Surrogate-model predictions

Formula & Symmetry & Case & Functional & Remark & Result \\
\hline
HfO2 & Pca21 & substitutional Te on the O sublattice beside substitutional Si on the Hf sublattice & surrogate HSE06 & - & binding energy (positive if they attract) (between neutral defects) 1.98 eV \\
β-Ga2O3 & - & one Co atom in an interstitial position as a nearest neighbour of one Ni atom in an interstitial position & ML-estimated HSE06 & shallow levels aren't counted & +3/+2 transition level relative to the CBM (downward) 2.01 eV \\